Output of a DFT surrogate for real and hypothetical materials (not first-principles results).

formula; theory; remark; density [g/cm³]
a-Sb₄₂As₇Se₄₄S₇; ML-r2SCAN+rVV10; a learned potential made the glass; 5.15